Output of a DFT surrogate (not calculations).

an ML model of the study of a defect (r2SCAN, against HSE06's band edges) gives F on S's site in Ag3SbS4 [Pmn21] (remark: further charges may be stable) a defect formation energy E_f (E_F at midgap, most favorable chemical potentials) of 0.88 eV.
ML-r2SCAN+rVV10, quasi-harmonic to first order predicts that Ga6Ag2As3PS4 [P1] has an average linear CTE at 300 K (r2SCAN) of 6.4 10⁻⁶/K.
ML-r2SCAN meta-GGA gives Ge and Mn on each other's sites in DyMn6Ge6 [P6/mmm] (charge: 0) a formation energy of a pair of neighbouring anti-site defects of 2.39 eV.
ML-r2SCAN with HSE06's shift gives amorphous Te-Ge-As (28 at.% Ge and 16 at.% As, balance Te) (remark: a learned potential made the glass; this method failed a lab check) an estimated Tauc optical gap of 0.59 eV.
ML-r2SCAN+rVV10 gives MgGa12Ge9B2PbO42 [R-3] a bulk modulus B_0 of 219 GPa.
ML-r2SCAN meta-GGA gives Hf4N2AlS [P-6m2] a plasma frequency of 4.00 eV.
ML-r2SCAN+rVV10 gives Y12Mn4CuTe8 [P4/nmm] a ΔH_f of -1.05 eV/atom.
ML-r2SCAN meta-GGA predicts that amorphous silicon lanthanum titanium oxide (Si0.61La0.34Ti0.05O1.83) (remark: a learned potential made the glass) has a ΔE_form of -3.23 eV/atom.
ML-r2SCAN with HSE06 band edges predicts that Sr5Ge3 in contact with GaN(10-10) (remark: this method failed a lab check) has an n-SBH of 1.12 eV.
ML-r2SCAN, quasi-harmonic to first order gives CuHg2AlS4 [I-4] an average linear CTE at 300 K (r2SCAN) of 7.8 10⁻⁶/K.
ML-r2SCAN meta-GGA gives HfTiFe2Se2 [Imm2] a bulk modulus B_0 of 146 GPa.
ML-r2SCAN meta-GGA predicts that the (100) YZrO3 surface [P-1] has a r2SCAN-calculated oxygen adsorption energy ΔE_O of -2.49 eV.
ML-r2SCAN+rVV10 with HSE06 band edges gives trigonal Mg4Ta2O9(0001) on top of trigonal Hf2N2S(0001) a valence-band offset (Mg4Ta2O9 minus Hf2N2S) of -2.40 eV.
ML-r2SCAN meta-GGA gives crystalline Zr3Hf on amorphous ZrO2 (remark: a learned potential made the glass) a work per unit area to separate the interface without relaxation of 4.42 J m⁻².
ML-r2SCAN+rVV10 with HSE06 band edges predicts that AgMg(110) bonded to tetragonal zirconia-structured ZrO2(001) has an n-SBH of 0.82 eV.
ML-r2SCAN with HSE06 band edges gives ZrZn on diamond(111) (remark: this method failed a lab check) an n-SBH of 4.10 eV.